ML estimates for real and hypothetical materials

Calculations on amorphous AlHfSiON (20.8 at.% Al, 14.2 at.% Hf, 6.7 at.% Si, 29.2 at.% O and 29.2 at.% N) with ML-r²SCAN+rVV10 (remark: a learned potential made the glass) yield a formation energy of -2.34 eV/atom. With ML-r²SCAN+rVV10, we obtain for amorphous Hf60Au40 oxide (remark: a learned potential made the glass) a formation energy of -2.78 eV/atom. Calculations on amorphous Se-Al-Si (29 at.% Al and 23 at.% Si, balance Se) with ML-r²SCAN+rVV10 (remark: a learned potential made the glass) yield a formation energy of -0.59 eV/atom. Calculations on amorphous In47Y30Ga23 oxide with ML-r²SCAN+rVV10 (remark: a learned potential made the glass) yield a formation energy of -2.44 eV/atom. With ML-r²SCAN+rVV10, we obtain for amorphous (Te0.62Sn0.38)O2 (remark: a learned potential made the glass) a formation energy of -1.36 eV/atom. Calculations on amorphous SiBaYON (29.3 at.% Si, 10.3 at.% Ba, 3.4 at.% Y, 22.8 at.% O and 34.2 at.% N) with ML-r²SCAN+rVV10 (remark: a learned potential made the glass) yield a formation energy of -1.99 eV/atom. Calculations on amorphous B0.286C0.714:H (30 at.% H, mass density 2.234 g cm⁻³) with ML-r²SCAN+rVV10 (remark: a learned potential made the glass) yield a formation energy of 0.30 eV/atom. With ML-r²SCAN+rVV10, we obtain for amorphous hafnium titanium lanthanum oxide (Hf0.74Ti0.17La0.09O1.955) (remark: a learned potential made the glass) a formation energy of -3.68 eV/atom. Calculations on amorphous zirconium lanthanum bismuth oxide (Zr0.52La0.25Bi0.23O1.76) with ML-r²SCAN+rVV10 (remark: a learned potential made the glass) yield a formation energy of -3.19 eV/atom. Calculations on amorphous Te-Ge-Se (28 at.% Ge and 14 at.% Se, balance Te) with ML-r²SCAN+rVV10 (remark: a learned potential made the glass) yield a formation energy of 0.01 eV/atom. Calculations on amorphous silicon zirconium tantalum oxide (Si0.37Zr0.36Ta0.27O2.135) with ML-r²SCAN+rVV10 (remark: a learned potential made the glass) yield a formation energy of -3.19 eV/atom. With ML-r²SCAN+rVV10, we obtain for amorphous Si55Ba20Ge14P11 oxide (remark: a learned potential made the glass) a formation energy of -2.81 eV/atom.